compound; symmetry; case; theory; remark; result
Ta₆Ge₅; C2/m, #12; -; ML-r²SCAN; -; absorptive part of the interband relative permittivity at 1.25 eV 32.0
PrCoAs₂; P4bm, #100; -; ML-r²SCAN; -; longitudinal sound velocity 4.68 km s⁻¹
ZnInAlO4; P2/m; -; ML-r2SCAN+SOC; -; spin splitting Δ_CB 0.0 meV
Sc₄N₃; Pm3̄m, #221; -; ML-r²SCAN; -; color coordinate L* 57.1
AgAlS₂; I4̄2d, #122; missing silver atom (V_Ag), at the defect's most favorable μ limit; ML-r2SCAN with HSE06 band edges; further charges may be stable; charge-state +1 formation energy (E_F at the VB maximum) 1.41 eV
Y₃In₂; Immm, #71; -; ML-r²SCAN; -; volume-normalized absorption cross section of a small nanosphere in water (400–700 nm) 19.5 μm²/μm³
U₂Al₁₄BiAs₇Rh₂; I4/mmm, #139; -; ML-r²SCAN; -; volume-normalized absorption cross section of a small nanosphere in water (400–700 nm) 10.6 μm²/μm³
InCrO₃(101̄1) surface; R3̄c, #167; -; ML-r2SCAN+U; -; occupied surface-state level above the bulk VBM 0.379 eV